Q: What does ML-r2SCAN+rVV10 give for Cs2SnGeTe4 [P21/c]?
A: The ΔH_f is -0.7 eV atom⁻¹.

Task: estimate the ML-r2SCAN+U result for BiMnCrO₅ [Pbam].
Answer: ΔH_f -1.8 eV atom⁻¹

Q: What does ML-DFT-r2SCAN give for Ac₆LiS₅ [C2/m]?
A: The ΔH_f is -2.0 eV atom⁻¹.

Task: estimate the ML-r2SCAN+rVV10 result for Y₂Cu₃P₄ [P4/nmm].
Answer: ΔH_f -0.9 eV atom⁻¹

Q: What does ML-DFT-r2SCAN give for Fe₂Pd₉Al [P4/mmm]?
A: The ΔH_f is -0.3 eV atom⁻¹.

Q: What does ML-DFT-r2SCAN give for Ca₃Al₃Ga₇O₁₈ [R3̄m]?
A: The ΔH_f is -2.6 eV atom⁻¹.

Task: estimate the ML-DFT-r2SCAN result for HfMnAu2 [C2/m].
Answer: ΔH_f -0.4 eV atom⁻¹

Task: estimate the ML-DFT-r2SCAN result for FePdP6 [C2/m].
Answer: ΔH_f -0.4 eV atom⁻¹